Properties predicted by machine learning.

[ML-r2SCAN+rVV10, from the Fermi surface] UTaFe6Te6 (Fmm2): average plasma frequency = 1.06 eV
[ML-r2SCAN+rVV10] melt-quenched amorphous 35.1Al2O3·55.4HfO2·9.5ZrO2 (remark: a learned potential made the glass): Young's modulus E = 154 GPa
[ML-r2SCAN+rVV10] TiSi2(111) (Fddd)/Pm(0001) stack (remark: this method failed a lab check): work of separation per unit area = 2.95 J/m2
[ML-r2SCAN] Lu2Bi6SO11 (P-43m) (remark: without LO-TO splitting): top zone-centre optical mode = 641 1/cm
[ML-r2SCAN+rVV10] Mg5TeSe4 (I-4m2) (remark: without LO-TO splitting): top zone-centre optical mode = 327 1/cm
[ML-r2SCAN] Hf2MoGa5 (I4/mmm): ΔEf = -0.35 eV per atom
[ML-r2SCAN] La10Al3Ga6Pd (P21/m), (010) surface: WF = 3.05 eV
[ML-r2SCAN+rVV10] SrTa4O11 (P6_322) (remark: without LO-TO splitting): top zone-centre optical mode = 925 1/cm
[ML-r2SCAN] LiNbMoO6 (P2_1), (010) surface, from the bulk band edges: VBM depth below vacuum = 8.30 eV
[ML-r2SCAN+rVV10 with HSE06 band edges] Sr2Nb2O7(010)/WSe2(0001) heterojunction: VBO (film relative to the substrate) = -2.51 eV
[ML-r2SCAN+rVV10 with HSE06 band edges] ZnIn2Te4(100)/AlF3(01-12) heterojunction, lattice match 2: VBO (film relative to the substrate) = 6.63 eV
[ML-r2SCAN+rVV10 with HSE06 band edges] TaIrSe4 (Pmn2_1), vanadium dopant on a Ta site (remark: further charges may be stable): (+/0) level relative to the valence band maximum = 0.10 eV